# Output of a DFT surrogate for possibly hypothetical materials (not calculations)

Within ML-r2SCAN, Ba₂CrO₃F₄ (#9) is found to have a r2SCAN high-frequency relative permittivity of 2.94. SnGe₂As₃ (#12) (temp. 300 K) was studied in ML-r2SCAN, where its κ_lat without phonon-isotope scattering equals 11.1 W/(m K).